| Compound | Functional | Interface energy [J/m²] |
|---|---|---|
| LaS on AlGaN2(10-10) | ML-DFT-r2SCAN | 1.02 |
| IrSi/H-terminated diamond (100) metal-semiconductor junction | ML-DFT-r2SCAN | 2.07 |
| YSb/Si (111) metal-semiconductor junction, with Au segregation | ML-DFT-r2SCAN | 0.59 |
| MoIr/InAs (110) metal-semiconductor junction | ML-DFT-r2SCAN | 1.28 |
| Hf2Ga3 on GaP(110) | ML-DFT-r2SCAN | 0.78 |
| RuAl/CdSe (0001) metal-semiconductor junction | ML-DFT-r2SCAN | 0.82 |
| ZrIr2/InAlAs2 (001) metal-semiconductor junction | ML-DFT-r2SCAN | 0.76 |
| YPb3/β-Ga2O3 (100) metal-semiconductor junction | ML-DFT-r2SCAN | -2.45 |
| LaRh3 on ZnO(0001) | ML-DFT-r2SCAN | -2.17 |
| Zr/AlSb (110) metal-semiconductor junction | ML-DFT-r2SCAN | -0.27 |
| FeGe/c-BN (110) metal-semiconductor junction | ML-DFT-r2SCAN | 3.96 |
| ZrNi2Ga/ZnO (000-1) metal-semiconductor junction | ML-DFT-r2SCAN | -2.47 |
| HfZn2/β-Ga2O3 (100) metal-semiconductor junction | ML-DFT-r2SCAN | -1.89 |
| PtSn2/F-terminated diamond (100) metal-semiconductor junction | ML-DFT-r2SCAN | -3.35 |
| C49-TiSi2/diamond (100) metal-semiconductor junction | ML-DFT-r2SCAN | 3.39 |
| VIr/CdSe (000-1) metal-semiconductor junction | ML-DFT-r2SCAN | 1.12 |
| RhIn/Cd2SeTe (001) metal-semiconductor junction | ML-DFT-r2SCAN | 0.71 |
| Hf2Ga/β-Ga2O3 (100) metal-semiconductor junction | ML-DFT-r2SCAN | -2.70 |
| TiAl3/InAs (110) metal-semiconductor junction | ML-DFT-r2SCAN | 0.99 |
| SnP3/AlGaN2 (000-1) metal-semiconductor junction | ML-DFT-r2SCAN | 1.49 |
| ErGa3 on AlGaN2(10-10) | ML-DFT-r2SCAN | 0.77 |
| NiAl/CdZnTe2 (110) metal-semiconductor junction | ML-DFT-r2SCAN | 1.33 |
| YB12/Ge (100) metal-semiconductor junction | ML-DFT-r2SCAN | 1.55 |
| ZrRu2/ZnS (110) metal-semiconductor junction | ML-DFT-r2SCAN | 0.27 |
| Pd2Ge/4H-SiC (000-1) metal-semiconductor junction | ML-DFT-r2SCAN | 1.54 |
| Pd2Si on InAs(001) | ML-DFT-r2SCAN | 0.91 |
| ZrCr2/diamond (111) metal-semiconductor junction | ML-DFT-r2SCAN | 2.71 |
| ScGa2 on GaSb(001) | ML-DFT-r2SCAN | 0.59 |
| PdGa5/InAlP2 (001) metal-semiconductor junction | ML-DFT-r2SCAN | 0.37 |
| CrSi/Si (100) metal-semiconductor junction, with Mo segregation | ML-DFT-r2SCAN | 1.33 |
| Cu2Sb/InGaP2 (110) metal-semiconductor junction | ML-DFT-r2SCAN | 0.58 |
| Pd5In3/AlGaSb2 (001) metal-semiconductor junction | ML-DFT-r2SCAN | 0.33 |